Estimated by a model fitted to DFT

According to surrogate r2SCAN, S substituting O and migrating via a O vacancy [+2] in Sc2O3 (bixbyite) has a migration enthalpy of 1.8 eV.
According to ML-estimated r2SCAN, Zr_C with a neighbouring V_C in the 0 charge state in 4H-SiC has a kinetic barrier to long-range diffusion of 5.52 eV.
According to ML-estimated HSE06, Mo on the Zr site paired with a Zr vacancy in charge state -2 in ZrO2 in P42/nmc (tetragonal) has a diffusion barrier of 3.4 eV.
According to ML-estimated r2SCAN, diffusing C interstitials with charge +2 in GeO2 in P3121 (α-quartz) has a long-range migration barrier of 1.35 eV.
At the ML-predicted r2SCAN level, As atom at an interstitial site in the +3 charge state in LiTaO3 (rhombohedral) shows a migration barrier of 1.82 eV.
According to surrogate HSE06, diffusing Sb interstitials [+3] in GaP in F-43m (zinc-blende) has a migration enthalpy of 1.71 eV.
According to ML-r2SCAN, the +3 state of the interstitial Lu atom in TiO2 in I41/amd (anatase) has a migration energy of 1.56 eV.
At the ML-r2SCAN level, the Mn_Zn–V_Zn complex with charge +1 in ZnO in P63mc (wurtzite) shows an energy barrier for diffusion (excluding formation) of 1.69 eV.
According to ML-predicted r2SCAN, Te substituting O and migrating via a O vacancy carrying total charge 0 in hafnon, HfSiO4 has a diffusion barrier of 4.2 eV.
According to ML-estimated r2SCAN, C on interstitial sites, q = +2 in β-Si3N4 has a migration barrier of 1.08 eV.
At the ML-HSE06 level, interstitial Co diffusion in BN in F-43m (zinc-blende, charge +1) shows a migration barrier of 1.63 eV.
At the surrogate r2SCAN level, the Ge_Ga-V_Ga pair carrying total charge -1 in GaSb (zinc-blende) shows an activation energy for migration of 1.63 eV.